# Properties predicted by machine learning for real and hypothetical materials (not calculations)

ErBi2O4Cl [P4/mmm], Ag on Cl's site; ML-r²SCAN with HSE06 band edges (remark: further charges may be stable; 4f levels left out); transition level above valence band (0/-1) 2.1 eV
NiTl₂ [P6₃/mmc, #194]; ML-DFT (r2SCAN); plasma energy in r2SCAN 4.5 eV